Surrogate-model predictions

compound, functional, remark, result
V2AlC (0001) (P63/mmc)/CoSi (111) (P213) stack, estimated r2SCAN+rVV10, -, separation work 4.9 J/m^2
TmTl (111) (Pm-3m)/TmIn3 (110) (Pm-3m) stack, estimated r2SCAN+rVV10, -, separation work 2 J/m^2
Pb (001) bonded to ReB2 (11−20), estimated r2SCAN+rVV10, "this method has passed no lab check, and failed one on pairs that react", ideal work of separation (W_sep) 2 J/m^2
Co2FeSi (110) (Fm-3m)/W (111) (Im-3m) stack, estimated r2SCAN+rVV10, -, separation work 5.2 J/m^2